ML-r²SCAN gives orthorhombic Be2BPN4 in Pmn2_1, orthorhombic a mean vibrational frequency of 701 cm-1. ML-r²SCAN predicts that orthorhombic Ba3Ti3WN8 (barium titanium tungsten nitride) in Cmce, orthorhombic has a mean vibrational frequency of 346 cm-1. ML-r²SCAN+U predicts that monoclinic NiCaP2O7 in P2_1/c, monoclinic has a mean vibrational frequency of 486 cm-1. ML-r²SCAN gives Ag2MgZrO4 in I-4 a mean vibrational frequency of 289 cm-1. ML-r²SCAN gives tetragonal magnesium chromate in I4_1/a, tetragonal a mean vibrational frequency of 424 cm-1. ML-r²SCAN predicts that tetragonal Ba2CoN2 (barium cobalt nitride) in I4/mmm, tetragonal has a mean vibrational frequency of 217 cm-1. ML-r²SCAN predicts that NiMn2O4 in P4122 has a mean vibrational frequency of 364 cm-1. ML-r²SCAN gives orthorhombic RhPtScCa3O8 in Imma, orthorhombic a mean vibrational frequency of 350 cm-1.